Estimated by a model fitted to DFT

| Formula | Symmetry | Case | Theory | Remark | Result |
|---|---|---|---|---|---|
| bcc Ta | - | Ga_Ta + V_Ta complex | ML-estimated r2SCAN | - | diffusion barrier 0.99 eV |
| beta-Ga2O3 | C2/m | Fe occupying one Ga site immediately neighbouring interstitial Cu | estimated HSE06 | - | charge-neutral pair binding energy 1.22 eV |
| hafnon, HfSiO4 | - | complex of Re replacing a Si atom and a H atom at an interstitial site | ML-predicted HSE06 | - | binding energy (positive if they attract) (between neutral defects) 2.87 eV |
| alpha-quartz SiO2 | P3221 | nearest-neighbour pair of Mg on the Si sublattice and a single Ag atom replacing Si | estimated HSE06 | - | binding energy (positive if they attract) (Ag_Si(-2) + Mg_Si(-2) → Ag_Si–Mg_Si(-4)) -1.68 eV |
| ZnSe | F-43m | interstitial gold diffusion, zinc-blende, charge +1 | surrogate HSE06 | - | migration barrier 0.46 eV |
| wurtzite AlN | - | complex of substitutional C on the N sublattice and a N interstitial | ML-HSE06 | - | Fermi-level-dependent binding energy at mid-gap 1.55 eV |
| In0.5Ga0.5As, with In and Ga in alternate (001) planes (the real alloy is mostly random) | - | complex of Ag in place of one In atom and a missing As atom | estimated HSE06 | - | binding energy (positive if they attract) (between neutral defects) 1.43 eV |
| baddeleyite-type HfO2 | - | nearest-neighbor pair of a Na atom occupying a Hf site and C in place of one O atom | ML-predicted HSE06 | shallow levels aren't counted | 0/-1 level relative to the VBM 3.71 eV |
| α-Al2O3 | - | S substituting for O as a nearest neighbour of the Cr interstitial | ML-estimated HSE06 | - | binding energy (positive if they attract) (S_O(+2) + Cr_i(+3) → S_O–Cr_i(+5)) -1.36 eV |
| α-BeO | - | first-neighbour pair formed by one Na atom in place of a host Be atom and one Cl atom in place of a host O atom | surrogate HSE06 | - | charge-conserving binding energy for Cl_O(+1) + Na_Be(0) → Cl_O–Na_Be(+1) 1.45 eV |
| C | Fd-3m | nearest-neighbour pair of O on the C sublattice and the F_i defect | ML-HSE06 | - | binding energy (positive if they attract) (O_C(+1) + F_i(-1) → O_C–F_i(0)) 3.76 eV |
| HfZrO4 | Pc | Sb-on-Hf substitution paired with an extra Co atom between lattice sites at nearest-neighbour distance, an ordered alloy | ML-estimated HSE06 | shallow levels aren't counted | thermodynamic 0/-1 level above the valence band 4.29 eV |